These calculated values have been blurred a little, so none is exact.

We consider interstitial Cu at the Si0.5Ge0.5/Si(111) interface (areal density 1.95 × 10¹⁴ cm⁻²) (remark: another sort of site lies lower; the alloy is an ordered stand-in), for which the approximate r2SCAN meta-GGA partition energy (inside Si0.5Ge0.5 less inside Si) is about 0.27 eV.
For a system consisting of tin replacing germanium or silicon at the interface of Si0.5Ge0.5 grown on (001)-oriented germanium (areal density 1.55 × 10¹⁴ cm⁻²) (remark: the alloy is an ordered stand-in), the approximate r2SCAN meta-GGA partition energy (inside Si0.5Ge0.5 less inside Ge) is 0.0 eV.
We consider the Si0.75Ge0.25/Si(001) heterojunction with Zn on an interfacial Ge or Si site (areal density 1.69 × 10¹⁴ cm⁻²) (remark: the alloy is an ordered stand-in), for which the approximate r2SCAN meta-GGA partition energy (inside Si0.75Ge0.25 less inside Si) is -0.17 eV.
In this work, the partition energy (inside Ge less inside Si) for Zn in place of Ge or Si at the interface of Ge on Si(111) (1.95×10¹⁴ per cm²) at the approximate HSE06 hybrid DFT level is -0.80 eV.
Next is Al in place of Ge or Si at the interface of Ge on Si0.25Ge0.75(001) (1.59×10¹⁴ per cm²) (remark: the alloy is an ordered stand-in), where approximate HSE06 hybrid DFT puts the partition energy (inside Ge less inside Si0.25Ge0.75) at -0.30 eV.
